{"compound": "Al5GaY2 (100) surface", "space_group": "Amm2, No. 38", "method": "ML-RPBE", "OH adsorption energy (RPBE) [eV]": -1.32}
{"compound": "AlMo2Si3 (001) surface", "space_group": "P4mm, No. 99", "method": "ML-RPBE", "RPBE ΔE_ads(*O) [eV]": -1.03}
{"compound": "CaMgZr2O6", "space_group": "P-1", "system": "(104) surface", "method": "an ML model of the study of adsorption in HSE06+D4 (starting from r2SCAN+rVV10's structures)", "S adsorption energy (HSE06+D4) [eV]": 0.56}
{"compound": "Co7NbP24 (01-12) surface", "space_group": "R-3, No. 148", "method": "ML-RPBE", "RPBE ΔE_ads(*H) [eV]": -0.34}
{"compound": "AcGeSn (001) surface", "space_group": "Imma, No. 74", "method": "an ML model of the study of adsorption in HSE06 (starting from r2SCAN's structures)", "HSE06 adsorption energy of F [eV]": -1.53}
{"compound": "KGeNbO5", "space_group": "Pna21", "system": "(110) surface", "method": "ML-r2SCAN", "DFT-r2SCAN adsorption energy of atomic hydrogen [eV]": 0.05}
{"compound": "Ac2AlP3Pt7 (116) surface", "space_group": "I-4m2, No. 119", "method": "an ML model of the study of adsorption in HSE06+D4 (starting from r2SCAN's structures)", "CO adsorption energy (HSE06+D4) [eV]": -1.67}
{"compound": "Au2MgMn (103) surface", "space_group": "P4/mmm, No. 123", "method": "ML-BEEF-vdW, on RPBE's structures", "energy of adsorption Ead of hydrogen at the BEEF-vdW level [eV]": 0.05}
{"compound": "Rh4Si4Y (010) surface", "space_group": "P2/c, No. 13", "method": "an ML model of the study of adsorption in HSE06+D4 (starting from r2SCAN's structures)", "OH adsorption energy (HSE06+D4) [eV]": -1.51}
{"compound": "SeTeZn2 (111) surface", "space_group": "Cm, No. 8", "method": "an ML model of the study of adsorption in HSE06 (starting from r2SCAN+rVV10's structures)", "CO adsorption energy (HSE06) [eV]": -0.25}
{"compound": "Sc4Sb2S9", "space_group": "Cmc21", "system": "(150) surface", "method": "ML-r2SCAN", "DFT-r2SCAN adsorption energy of atomic carbon [eV]": 4.07}
{"compound": "N2TiTm (0001) surface", "space_group": "R-3m, No. 166", "method": "ML-RPBE", "RPBE ΔE_ads(*C) [eV]": 2.60}